Surrogate-model predictions

Q: What does surrogate r2SCAN+rVV10 give for P4/mbm Ta3B2(100) on Cmcm LaRh(010)?
A: The W_sep is 2.61 J m⁻².